{"formula": "Ti2BC", "sg": "Cmcm", "xc": "ML-DFT (PBEsol)", "modulus of rigidity [GPa]": 176}
{"formula": "Ti2VGe2", "sg": "P4/mbm", "xc": "ML-DFT (PBEsol)", "modulus of rigidity [GPa]": 94}
{"formula": "Li2MgTiO4", "sg": "I-42m", "xc": "ML-r2SCAN+U", "modulus of rigidity [GPa]": 39.0}
{"formula": "MgY3Ti9C14", "sg": "R3", "xc": "ML-r2SCAN meta-GGA", "modulus of rigidity [GPa]": 120}
{"formula": "BaRh6Bi4", "sg": "P-6m2", "xc": "ML-r2SCAN meta-GGA", "modulus of rigidity [GPa]": 38.2}
{"formula": "Y7Co2Te2", "sg": "Imm2", "xc": "ML-r2SCAN meta-GGA", "modulus of rigidity [GPa]": 32.1}
{"formula": "Cd3SiAg14Pd5", "sg": "Amm2", "xc": "ML-r2SCAN meta-GGA", "modulus of rigidity [GPa]": 31.4}
{"formula": "KSeReO7", "sg": "Cmc21", "xc": "ML-r2SCAN+U+rVV10", "modulus of rigidity [GPa]": 19.3}
{"formula": "Zr2MnZn3", "sg": "Fmmm", "xc": "ML-r2SCAN meta-GGA", "modulus of rigidity [GPa]": 62}
{"formula": "HgTe7O6F32", "sg": "R-3", "xc": "ML-r2SCAN+rVV10", "modulus of rigidity [GPa]": 10.3}
{"formula": "CdAl3Sb5", "sg": "Cm", "xc": "ML-r2SCAN meta-GGA", "modulus of rigidity [GPa]": 23.5}
{"formula": "CrSn2Cs3(PO4)6", "sg": "P1", "xc": "ML-r2SCAN+U", "modulus of rigidity [GPa]": 27.1}
{"formula": "HfTi8Pt8AuAl9", "sg": "P31m", "xc": "ML-r2SCAN meta-GGA", "modulus of rigidity [GPa]": 75}
{"formula": "Mg3IrPd2Lu3", "sg": "P-62m", "xc": "ML-r2SCAN meta-GGA", "modulus of rigidity [GPa]": 28.1}
{"formula": "YMn5Al10FeCo4", "sg": "C2/m", "xc": "ML-r2SCAN meta-GGA", "modulus of rigidity [GPa]": 82}
{"formula": "Li2S3", "sg": "C2/c", "xc": "ML-r2SCAN+rVV10", "modulus of rigidity [GPa]": 18.7}